Machine-learning estimates, not calculations

ML-HSE06 run on 3C-SiC, H occupying one C site directly beside interstitial Mn finished: complex binding energy with E_F at mid-gap = 3.17 eV
ML-predicted HSE06 run on β-Ga2O3, complex of substitutional Fe on the Ga sublattice and a Si atom occupying a Ga site finished: fixed-charge binding energy for Fe_Ga(0) + Si_Ga(+1) → Fe_Ga–Si_Ga(+1) = 0.02 eV
estimated HSE06 run on HfZrO4 [Pc], Sr on Hf's site next to W on Hf's site, an ordered alloy finished: binding energy (positive if they attract) (Fermi level at mid-gap) = 0.94 eV
ML-estimated HSE06 run on α-quartz GeO2 [P3121], K occupying one Ge site and a single Sn atom replacing Ge side by side finished: neutral binding energy = 0.59 eV
estimated HSE06 run on cubic CaF2, interstitial H atom with C occupying one Ca site as its nearest neighbour finished: pair binding energy at total charge -1 = 3.59 eV
ML-predicted HSE06 run on hexagonal La2O3, nearest-neighbor pair of a Be interstitial and Si at a La site finished: pair binding energy at total charge +1 = 1.09 eV
estimated HSE06 run on cuprite Cu2O, N occupying one O site in the first coordination shell of the Cu monovacancy finished: binding energy (positive if they attract) (N_O(-1) + v_Cu(-1) → N_O–v_Cu(-2)) = -0.88 eV
ML-HSE06 run on monoclinic ZrO2 [P21/c], Sc on Zr's site next to interstitial vanadium (V, which isn't a vacancy) finished: pair binding energy ((Sc_Zr–vanadium_i)[-] from Sc_Zr[-] + vanadium_i[0], energy released on pairing) = 0.25 eV
ML-HSE06 run on zinc-blende AlAs, complex of a Si atom occupying an Al site and a Cr_i interstitial finished: binding energy (positive if they attract) (between neutral defects) = 0.34 eV
surrogate HSE06 run on zinc-blende GaSb [F-43m], Be_Ga-Ta_Ga complex finished: binding energy for E_F pinned at mid-gap = 0.03 eV
ML-estimated HSE06 run on c-BN, Sn_B-Y_B complex finished: association energy for Sn_B(-1) + Y_B(0) → Sn_B–Y_B(-1) = 0.66 eV
estimated HSE06 run on zinc-blende InP, Sc at an In site next to a Cu interstitial finished: binding energy (positive if they attract) (Sc_In(0) + Cu_i(+1) → Sc_In–Cu_i(+1)) = 0.11 eV
ML-predicted HSE06 run on zinc-blende SiGe, complex of a B_Ge substitution and a P_Ge substitution, an ordered alloy finished: Fermi-level-dependent binding energy at the conduction band's bottom = 0.2 eV
ML-predicted HSE06 run on w-AlN, O on N's site next to P on Al's site finished: energy lowering upon pairing, O_N(-1) + P_Al(-2) → O_N–P_Al(-3) = 2.27 eV
surrogate HSE06 run on tetragonal rutile SnO2, complex of substitutional cadmium on the tin sublattice and iron replacing a tin atom finished: neutral complex dissociation energy = 1.32 eV
surrogate HSE06 run on InGaZnO4 [P2/m], 1NN complex of Na at a site normally held by Zn with a vacancy left by a missing Zn atom, an ordered alloy finished: binding energy (positive if they attract) (between neutral defects) = 1.78 eV
estimated HSE06 run on 2H-WS2, first-neighbour pair formed by substitutional Y on the W site and Na occupying one W site finished: binding energy (positive if they attract) (Na_W(-2) + Y_W(-1) → Na_W–Y_W(-3)) = 0.09 eV
surrogate HSE06 run on germanium, Zn on Ge's site next to interstitial Ni finished: energy released by the reaction Zn_Ge(-2) + Ni_i(0) + h⁺ → Zn_Ge–Ni_i(-1) = 0.69 eV
surrogate HSE06 run on cubic BAs [F-43m], C on B's site next to Cl on As's site finished: association energy for C_B(0) + Cl_As(0) → C_B–Cl_As(0) = 1.59 eV
estimated HSE06 run on theta-Al2O3 [C2/m], Hf at a site normally held by Al and substitutional C on the Al site side by side finished: defect-pair binding energy for C_Al(-2) + Hf_Al(-1) → C_Al–Hf_Al(-3) = 2.06 eV
ML-predicted HSE06 run on β-Si3N4 [P63/m], nearest-neighbor pair of a Re atom occupying a Si site and Ga on the Si site finished: binding energy for E_F pinned at the valence band's top = 0.67 eV
ML-estimated HSE06 run on MgO [Fm-3m], Na occupying one Mg site in the first coordination shell of substitutional Ca on the Mg site finished: neutral complex dissociation energy = 0.24 eV
surrogate HSE06 run on zincite (ZnO), Na_Zn substitutional defect and one Si atom in place of a host O atom on neighbouring sites finished: pair binding energy at total charge 0 = 1 eV
surrogate HSE06 run on cubic ZnS, Ag atom occupying a Zn site next to P on the S site finished: reaction energy gain for Ag_Zn(0) + P_S(0) → Ag_Zn–P_S(0) = 0.96 eV
surrogate HSE06 run on ZnTe [F-43m], Be_Zn-V_Te complex finished: reaction energy gain for Be_Zn(0) + v_Te(0) → Be_Zn–v_Te(0) = 0.09 eV
ML-predicted HSE06 run on polar orthorhombic HfO2, complex of manganese on the hafnium site and tantalum replacing a hafnium atom finished: Fermi-level-dependent binding energy at the host's own trapped hole's level = -0.4 eV
ML-HSE06 run on molybdenite (MoS2) [P63/mmc], interstitial K beside Ga at a Mo site finished: binding energy (positive if they attract) (Fermi level at the conduction band's bottom) = 1.36 eV
surrogate HSE06 run on cubic GaAs, Si_Ga-Ni_i pair finished: charge-neutral pair binding energy = 0.1 eV
ML-estimated HSE06 run on silicon, Ag on Si's site next to Ga on Si's site finished: charge-conserving binding energy for Ag_Si(0) + Ga_Si(-1) → Ag_Si–Ga_Si(-1) = 0.67 eV
surrogate HSE06 run on cubic Sc2O3 [Ia-3], N in place of one O atom next to a Cu_i interstitial finished: association energy for N_O(-1) + Cu_i(-1) → N_O–Cu_i(-2) = 0.21 eV
ML-estimated HSE06 run on zinc-blende ZnSe, complex of a single H interstitial and one Be atom in place of a host Zn atom at nearest-neighbour separation finished: neutral complex dissociation energy = 0.29 eV
ML-HSE06 run on sinoite (Si2N2O), C interstitial next to substitutional Zn on the Si site finished: binding energy associated with Zn_Si(-1) + C_i(+1) → Zn_Si–C_i(0) = 2.88 eV